ML estimates (not simulated directly).

With ML-r2SCAN+rVV10, we obtain for Ru-terminated RuSi(111) with a CuAu(101) overlayer (remark: this method failed a lab check) an interfacial work of separation of 2.72 J m⁻². With ML-r2SCAN+rVV10, we obtain for KBr(001) with a Cu3Au(111) overlayer (remark: this method failed a lab check) an interfacial work of separation of 0.42 J m⁻². With ML-r2SCAN+rVV10, we obtain for TaN-terminated ε-TaN-structured TaN(0001) with a CuPd(110) overlayer (remark: this method failed a lab check) an interfacial work of separation of 2.38 J m⁻². Calculations on LaPO4(010) with a Cd(0001) overlayer with ML-r2SCAN+rVV10 (remark: this method failed a lab check) yield an interfacial work of separation of 0.40 J m⁻². With ML-r2SCAN+rVV10, we obtain for KCl(110) with a Cd(0001) overlayer (remark: this method failed a lab check) an interfacial work of separation of 0.30 J m⁻². With ML-r2SCAN+rVV10, we obtain for Nb2O5(100) with a CuAu(101) overlayer (remark: this method failed a lab check) an interfacial work of separation of 0.75 J m⁻². Calculations on Ag(111) on W5Si3(101) (W5Si3 structure) with ML-r2SCAN+rVV10 (remark: this method failed a lab check) yield an interfacial work of separation of 2.50 J m⁻². With ML-r2SCAN+rVV10, we obtain for Si-terminated W5Si3(110) with a W(110) overlayer (remark: this method failed a lab check) an interfacial work of separation of 4.49 J m⁻². With ML-r2SCAN+rVV10, we obtain for Y2Si2O7(110) with a Pd(111) overlayer (remark: this method failed a lab check) an interfacial work of separation of 1.10 J m⁻². Calculations on Al3Sc(111) on Ti-ended CaTiO3(010) (orthorhombic perovskite structure) with ML-r2SCAN+rVV10 (remark: this method failed a lab check) yield an interfacial work of separation of 1.47 J m⁻². Calculations on WSi2(101) with a Rh(111) overlayer with ML-r2SCAN+rVV10 (remark: this method failed a lab check) yield an interfacial work of separation of 4.77 J m⁻². Calculations on C49-structured TiSi2(001) with a TiN(001) overlayer with ML-r2SCAN+rVV10 (remark: this method failed a lab check) yield an interfacial work of separation of 1.74 J m⁻². With ML-r2SCAN+rVV10, we obtain for CeO2(111) with a Rh(111) overlayer (remark: this method failed a lab check) an interfacial work of separation of 1.79 J m⁻². With ML-r2SCAN+rVV10, we obtain for LaScO3(010) with a CuZn(110) overlayer (remark: this method failed a lab check) an interfacial work of separation of 1.31 J m⁻². With ML-r2SCAN+rVV10, we obtain for CoAl(110) on HfSiO4(101) (zircon structure) (remark: this method failed a lab check) an interfacial work of separation of 1.36 J m⁻². With ML-r2SCAN+rVV10, we obtain for Fe(110) on ZrC(110) (rock salt structure) (remark: this method failed a lab check) an interfacial work of separation of 4.39 J m⁻². Calculations on K-terminated KMgF3(001) with a Nb(110) overlayer with ML-r2SCAN+rVV10 (remark: this method failed a lab check) yield an interfacial work of separation of 0.32 J m⁻². Calculations on SrHfO3(001) with a Cr(110) overlayer with ML-r2SCAN+rVV10 (remark: this method failed a lab check) yield an interfacial work of separation of 2.05 J m⁻². With ML-r2SCAN+rVV10, we obtain for N-terminated Ti3AlN(001) with a Ti(0001) overlayer (remark: this method failed a lab check) an interfacial work of separation of 3.74 J m⁻². Calculations on Re(0001) on SrVO3(110) (cubic perovskite structure) with ML-r2SCAN+rVV10 (remark: this method failed a lab check) yield an interfacial work of separation of 1.76 J m⁻². Calculations on CuPd(110) on TiN(001) (rock salt structure) with ML-r2SCAN+rVV10 (remark: this method failed a lab check) yield an interfacial work of separation of 2.38 J m⁻². With ML-r2SCAN+rVV10, we obtain for Sr-terminated SrZrO3(101) with a Ca(001) overlayer (remark: this method failed a lab check) an interfacial work of separation of 0.97 J m⁻². With ML-r2SCAN+rVV10, we obtain for CaWO4(112) with an Au(001) overlayer (remark: this method failed a lab check) an interfacial work of separation of 0.52 J m⁻². Calculations on Mg(0001) on WO3(001) (monoclinic tungsten trioxide structure) with ML-r2SCAN+rVV10 (remark: this method failed a lab check) yield an interfacial work of separation of 2.24 J m⁻². Calculations on Mo(110) on ReO3(110) (rhenium trioxide structure) with ML-r2SCAN+rVV10 (remark: this method failed a lab check) yield an interfacial work of separation of 2.85 J m⁻². Calculations on AlPO4(10−12) with a Ru(0001) overlayer with ML-r2SCAN+rVV10 (remark: this method failed a lab check) yield an interfacial work of separation of 1.01 J m⁻². Calculations on Sb(0001) on B-ended W2B(001) (CuAl2 structure) with ML-r2SCAN+rVV10 (remark: this method failed a lab check) yield an interfacial work of separation of 1.08 J m⁻². With ML-r2SCAN+rVV10, we obtain for zinc blende-structured BN(110) with a Ca(111) overlayer (remark: this method failed a lab check) an interfacial work of separation of 1.28 J m⁻². With ML-r2SCAN+rVV10, we obtain for Cu3Au(111) on Y2Si2O7(111) (thortveitite structure) (remark: this method failed a lab check) an interfacial work of separation of 0.79 J m⁻². With ML-r2SCAN+rVV10, we obtain for Ti-terminated Ti3AlC2(0001) with a Ti(0001) overlayer (remark: this method failed a lab check) an interfacial work of separation of 4.31 J m⁻². With ML-r2SCAN+rVV10, we obtain for Ga-terminated Ti2GaC(0001) with a Rh(001) overlayer (remark: this method failed a lab check) an interfacial work of separation of 4.99 J m⁻². With ML-r2SCAN+rVV10, we obtain for Sr-terminated SrZrO3(101) with a Sc(0001) overlayer (remark: this method failed a lab check) an interfacial work of separation of 1.51 J m⁻².